Machine-learning estimates, not calculations

film of BaAg2(011) on Zn2SnO4(001) [spinel (100)] / ML-estimated r2SCAN+rVV10 (remark: this method failed a lab check: work of separation) / interface separation energy 1.8 J m⁻²
film of YMg(100) on IrAs3(100) / ML-estimated r2SCAN+rVV10 (remark: this method failed a lab check: work of separation) / interface separation energy 3.7 J m⁻²
film of Nb3S4(10-10) on Ti2Se(110) / ML-estimated r2SCAN+rVV10 / interface separation energy 2.8 J m⁻²
I4/mmm Pt2Si(100) on R-3m CuCrO2(1-102) / ML-estimated r2SCAN+rVV10 (remark: this method failed a lab check: work of separation) / interface separation energy 1.4 J m⁻²
Cmcm NbB(001) on P41212 TeO2(101) / ML-estimated r2SCAN+rVV10 (remark: this method failed a lab check: work of separation) / interface separation energy 2.5 J m⁻²
Fd-3m TiW(110) [bcc (110)] on I-42d AgGaTe2(110) / ML-estimated r2SCAN+rVV10 (remark: this method failed a lab check: work of separation) / interface separation energy 2.3 J m⁻²
film of body-centered cubic W(100) on As2Te3(001) / ML-estimated r2SCAN+rVV10 (remark: this method failed a lab check: work of separation) / interface separation energy 3.7 J m⁻²
P-62m Pd2Si(10-10) on Pm-3m HfRu(100) / ML-estimated r2SCAN+rVV10 / interface separation energy 4.5 J m⁻²
film of hexagonal NbN(10-10) on LaCuOSe(102) / ML-estimated r2SCAN+rVV10 (remark: this method failed a lab check: work of separation) / interface separation energy 1.1 J m⁻²
film of Tc(0001) on ZrTe5(010) / ML-estimated r2SCAN+rVV10 / interface separation energy 1.4 J m⁻²
film of Ni3P(100) on Ag(100) / ML-estimated r2SCAN+rVV10 / interface separation energy 2.3 J m⁻²
TaN(10−10) (tungsten carbide type) covered by V(110) / ML-estimated r2SCAN+rVV10 (remark: this method has passed no lab check, and failed one on pairs that react) / work of interfacial separation per unit area 4.5 J m⁻²
P4/mmm BaNb4O6(001) on Fm-3m Rh2P(100) / ML-estimated r2SCAN+rVV10 / interface separation energy 2.4 J m⁻²
film of YZn(110) on Ag2BaSnSe4(001) / ML-estimated r2SCAN+rVV10 (remark: this method failed a lab check: work of separation) / interface separation energy 1.9 J m⁻²
film of rock-salt NbN(100) on YZn(100) / ML-estimated r2SCAN+rVV10 / interface separation energy 2.6 J m⁻²
Pm-3n Nb3Au(100) on R-3c Al2O3(11-23) / ML-estimated r2SCAN+rVV10 (remark: this method failed a lab check: work of separation) / interface separation energy 2.3 J m⁻²